F2KNbO2(100) slab (Amm2) by ML-r2SCAN meta-GGA → ionization energy 5.04 eV
Ca4O3S (I-42m), (001) surface by ML-r²SCAN+rVV10 → ionization energy 4.26 eV
Al2Ca2S4Se(0001) slab (P-3m1) by ML-r²SCAN+rVV10 → ionization energy 5.26 eV
As8Ga6MgSi(010) slab (Pmn21) by ML-r2SCAN meta-GGA → ionization energy 5.05 eV
AgGaSe2(010) slab (Ibam) by ML-r2SCAN meta-GGA → ionization energy 5.54 eV
CdLiRbSe2(001) slab (I-4m2) by ML-r²SCAN+rVV10 → ionization energy 3.12 eV
KAg3Ru2(CrO4)6 (P-1), (2-10) surface by ML-r2SCAN meta-GGA → ionization energy 6.38 eV
CaFeO7P2(101) slab (P21/c) by ML-r²SCAN+U+rVV10 → ionization energy 4.82 eV
Ge2N7NbSn2(100) slab (P-421m) by ML-r2SCAN meta-GGA → ionization energy 5.88 eV
K2CuSb2Pd2O9 (P21/c), (001) surface by ML-r2SCAN meta-GGA → ionization energy 3.06 eV
Be2InSbTe2(100) slab (Cmc21) by ML-r²SCAN+rVV10 → ionization energy 5.16 eV
Ge3HfN16Zr8(-211) slab (P1) by ML-r2SCAN meta-GGA → ionization energy 4.95 eV
Na3Bi3Te8S10 (Fd-3m), (100) surface by ML-r²SCAN+rVV10 → ionization energy 5.31 eV
Bi2In4S9(101) slab (P21/m) by ML-r²SCAN+rVV10 → ionization energy 5.30 eV
RaCuGe2O6 (I4/mmm), (001) surface by ML-r2SCAN meta-GGA → ionization energy 3.51 eV
BaCO3(10-11) slab (R-3c) by ML-r2SCAN meta-GGA → ionization energy 4.91 eV
ClGa2HP2(010) slab (Pmn21) by ML-r²SCAN+rVV10 → ionization energy 6.76 eV
Ba2TiGaPbO6 (P1), (11-1) surface by ML-r2SCAN meta-GGA → ionization energy 3.55 eV
GeSiBr (P63/mmc), (0001) surface by ML-r²SCAN+rVV10 → ionization energy 5.31 eV
As5Rb2SbZn5(10-1) slab (Pc) by ML-r2SCAN meta-GGA → ionization energy 3.49 eV
Hf2Na6O7(010) slab (C2/c) by ML-r²SCAN+rVV10 → ionization energy 4.02 eV
CrLu2O6(110) slab (I-42m) by ML-r2SCAN meta-GGA → ionization energy 7.35 eV
As2Mg9S6(001) slab (C2) by ML-r²SCAN+rVV10 → ionization energy 4.97 eV
Ca2In3Sb2Se4I7 (P212121), (010) surface by ML-r2SCAN meta-GGA → ionization energy 5.80 eV